CoAl(110) on Zr-ended ZrB2(0001) (aluminium diboride structure) by ML-r2SCAN+rVV10 => interlayer distance at the interface 2.42 Å
Nb(110) on GeO2(110) (rutile structure) by ML-r2SCAN+rVV10 => interlayer distance at the interface 1.48 Å
Zn (0001) on top of B-terminated CuAl2-type Ta2B (001) by ML-r2SCAN+rVV10 => interlayer distance at the interface 1.71 Å
Au (111) on top of monoclinic tungsten trioxide-type WO3 (001) by ML-r2SCAN+rVV10 => interlayer distance at the interface 2.14 Å
Hf (0001) on top of rock salt-type CaO (001) by ML-r2SCAN+rVV10 => interlayer distance at the interface 2.53 Å
Ca (001) on top of rock salt-type TiC (001) by ML-r2SCAN+rVV10 => interlayer distance at the interface 2.36 Å
Rh (111) on top of Fe2P-type Pd2Si (10−11) by ML-r2SCAN+rVV10 => interlayer distance at the interface 1.72 Å
NiAl(110) on BeAl2O4(101) (olivine structure) by ML-r2SCAN+rVV10 => interlayer distance at the interface 1.52 Å
Sb (0001) on top of M′-fergusonite-type YTaO4 (010) by ML-r2SCAN+rVV10 => interlayer distance at the interface 2.74 Å
NiAl(110) on Pd-ended PdCoO2(0001) (delafossite structure) by ML-r2SCAN+rVV10 => interlayer distance at the interface 2.10 Å
Ag(111) on NaCl(001) (rock salt structure) by ML-r2SCAN+rVV10 => interlayer distance at the interface 3.15 Å
Ir (001) on top of rhenium diboride-type ReB2 (11−20) by ML-r2SCAN+rVV10 => interlayer distance at the interface 1.85 Å